Rough figures, taken from calculations and perturbed at random

1. o-HfO2 (Pca2_1, no. 29), complex of N on the O site and an O vacancy defect: approximate HSE06 (remark: N_O–v_O(+5) may not be converged; a level of N_O–v_O may be missing) binding energy (positive if they attract) (N_O(+3) + v_O(+2) → N_O–v_O(+5)) -0.6 eV
2. β-Ga2O3 (C2/m), Zr on Ga's site next to a vacancy of O: approximate HSE06 binding energy (positive if they attract) (Zr_Ga(+1) + v_O(0) → Zr_Ga–v_O(+1)) -1.03 eV
3. low quartz (SiO2), complex of S on the O site and Zr on the Si site: approximate HSE06 binding energy (positive if they attract) (S_O(0) + Zr_Si(0) → S_O–Zr_Si(0)) 0.01 eV
4. wurtzite GaN, complex of C on the Ga site and the N self-interstitial: approximate HSE06 binding energy (positive if they attract) (C_Ga(+1) + N_i(0) → C_Ga–N_i(+1)) 2.26 eV
5. 4H-SiC, complex of a Si-on-C antisite and an interstitial H atom: approximate HSE06 binding energy (positive if they attract) (Fermi level at the conduction band's bottom) 0.45 eV
6. baddeleyite (ZrO2), complex of Ga on the Zr site and Ti on the Zr site: approximate HSE06 binding energy (positive if they attract) (between neutral defects) 0.33 eV